Approximate values from a learned model for materials that may not exist:

| formula | functional | remark | Ec − EF at the interface [eV] |
|---|---|---|---|
| Sc₃RuC₄/AlGaAs₂ (001) metal-semiconductor junction | ML-r2SCAN with HSE06 band edges | this method failed a lab check | 0.61 |
| TaSi2 on AlGaN2(000-1) | ML-r2SCAN with HSE06 band edges | this method failed a lab check | 0.83 |
| ZrSi₂/GaN (000-1) metal-semiconductor junction | ML-r2SCAN with HSE06 band edges | this method failed a lab check | 0.82 |
| NbRh3 on GaAs(001) | ML-r2SCAN with HSE06 band edges | this method failed a lab check | 0.61 |
| Ta₂Co/CdZnTe₂ (001) metal-semiconductor junction | ML-r2SCAN with HSE06 band edges | this method failed a lab check | 0.92 |
| Mo₃Si/SiGe (100) metal-semiconductor junction | ML-r2SCAN with HSE06 band edges | this method failed a lab check | 0.67 |
| Zr₂Cu/4H-SiC (000-1) metal-semiconductor junction | ML-r2SCAN with HSE06 band edges | this method failed a lab check | 1.30 |
| ZrGa/H-terminated diamond (100) metal-semiconductor junction | ML-r2SCAN with HSE06 band edges | this method failed a lab check | 4.75 |